Properties predicted by machine learning

| compound | space group | case | functional | remark | result |
|---|---|---|---|---|---|
| Y2MgZr2O8 | R3 | at 300 K | ML-r2SCAN | - | monoisotopic lattice thermal conductivity 4.9 W m-1 K-1 |
| Sr3SiO(010)/rhombohedral Al2O3(0001) heterojunction | - | - | ML-r²SCAN+rVV10 with HSE06 band edges | - | valence band discontinuity ΔEv (positive if higher in Sr3SiO) 5.46 eV |
| Pm-3m Ti3AlC(110) on Fm-3m LiF(100) | - | - | ML-r²SCAN+rVV10 with HSE06 band edges | this method failed a lab check | electron Schottky barrier 4.10 eV |
| β-In0.25Ga1.75O3/β-Al0.75Ga1.25O3 on β-Al0.25Ga1.75O3(−201) | - | - | an ML model of a dielectric-dependent hybrid + spin-orbit coupling | this method failed a lab check | valence band discontinuity ΔEv (positive if higher in β-In0.25Ga1.75O3) 0.26 eV |
| Pnnm PtGe2(101) on F-43m YNiSb(110) | - | - | ML-r²SCAN+rVV10 with HSE06 band edges | this method failed a lab check | electron Schottky barrier 0.20 eV |
| CdTe3Zn2 | Imm2 | (0 1 1) slab, from the bulk band edges | ML-r²SCAN+rVV10 | - | ionization potential 5.40 eV |
| Sm2Mo3O12 | C2/c | (001) surface | ML-r2SCAN | 4f levels left out | ionization potential 7.98 eV |
| AsCaCd2P | P-31c | - | ML-r²SCAN+rVV10 | - | predicted energy band gap 0.98 eV |
| interface of In0.5625Al0.4375As0.75P0.25 with Hg0.5Zn0.5Se0.6875Te0.3125, strained to InP (001) | - | - | ML-HSE06 + spin-orbit coupling | this method failed a lab check | valence band discontinuity ΔEv (positive if higher in In0.5625Al0.4375As0.75P0.25) -0.22 eV |
| K6Nb2S6SeTe | Pm | - | ML-r²SCAN+rVV10 | - | predicted energy band gap 2.06 eV |
| CaO4Rh2 | P-6 | - | ML-HSE06 | - | E_form -1.53 eV per atom |
| amorphous Te0.59S0.24Ge0.17 | - | - | ML-r²SCAN+rVV10 | a learned potential made the glass | density ρ 4.78 g cm⁻³ |
| Pb(111) on C(110) (diamond structure) | - | - | ML-r²SCAN+rVV10 | this method failed a lab check | work of separation 1.95 J m⁻² |
| NScZn | Pbcm | Sc–Zn antisite pair, charge: 0 | ML-r2SCAN | - | formation energy of a close antisite pair 2.92 eV |
| C14H18BrNOS | P2_1 | (0 0 1) slab | ML-r²SCAN+rVV10 | - | surface energy σ 0.09 J m⁻² |
| Ti3Ba deposited on SiO2 | - | - | ML-r2SCAN | a learned potential made the glass | unrelaxed interfacial separation energy per unit area 2.38 J m⁻² |
| Li(110)/CaF2(111) interface | - | - | ML-r²SCAN+rVV10 | this method failed a lab check | work of separation 0.41 J m⁻² |
| Zr5Ge4 | Pnma | - | ML-r2SCAN | - | compression modulus 130 GPa |
| Al4FeTa | F-43m | - | ML-r2SCAN | - | compression modulus 143 GPa |
| AuGaPdRh2Y6 | Cm | - | ML-r2SCAN | - | plasma frequency ωp 2.74 eV |
| Fe2Ge2Sr | I4/mmm | (0 0 1) slab | ML-r2SCAN | - | energy of nitrogen adsorption with the regularized-restored SCAN (r²SCAN) functional 0.20 eV |
| film of LaSn3(111) on SrMg2As2(0001) | - | - | ML-r²SCAN+rVV10 with HSE06 band edges | this method failed a lab check | electron Schottky barrier 0.89 eV |
| DyCl3(021)/Si(100) heterojunction, lattice match 2 | - | - | ML-r²SCAN+rVV10 with HSE06 band edges | 4f levels left out | valence band discontinuity ΔEv (positive if higher in DyCl3) -3.23 eV |
| Ca2Ni2TiZr | P-3m1 | - | ML-PBEsol + spin-orbit coupling | - | electrical resistivity at 300 K 54 micro-ohm cm |
| interface of Si0.6875Ge0.28125Sn0.03125 with SiSn (6.25% Sn), strained to Si0.75Ge0.25 (110) | - | - | ML-HSE06 + spin-orbit coupling | this method failed a lab check | conduction band discontinuity ΔEc (positive if higher in Si0.9375Sn0.0625) -0.11 eV |
| F6Sn | P-1 | - | ML-r²SCAN+rVV10 | without LO-TO splitting | maximum zone-center phonon frequency (no LO-TO splitting) 763 cm⁻¹ |
| C3Ca2 | I-43d | (1 0 0) slab | ML-r2SCAN | - | surface energy σ 0.80 J m⁻² |
| amorphous Mg0.57Si0.32Ta0.11O1.48 | - | - | an ML model of a learned potential | - | density ρ 3.60 g cm⁻³ |
| film of SrMg2N2(0001) on Cu(100), lattice match 3 | - | - | ML-r²SCAN+rVV10 | this method failed a lab check | work of separation 1.65 J m⁻² |
| Al3GaO6 | P-1 | Si substituting for Ga (Si_Ga), defect formation energy minimized over growth conditions | ML-r²SCAN with HSE06 band edges | further charges may be stable | defect formation energy with EF halfway between the VBM and CBM -0.19 eV |
| Al2H2SeTe | P2_1 | - | ML-r2SCAN | - | clamped-ion permittivity ε∞ computed with the r2SCAN functional 5.11 |
| interface of MgSSe (62.5% Se) with AlAsSb (31.25% Sb), strained to InP (001) | - | - | ML-HSE06 + spin-orbit coupling | this method failed a lab check | valence band discontinuity ΔEv (positive if higher in MgS0.375Se0.625) -2.05 eV |